Values estimated by a neural network for possibly hypothetical materials.

We ran ML-r2SCAN+U+rVV10 on CuMn<sub>5</sub>Cl<sub>12</sub> (copper manganese chloride) (C2/m, No. 12) and found that its distance to the next valence band of its spin is 0.034 eV.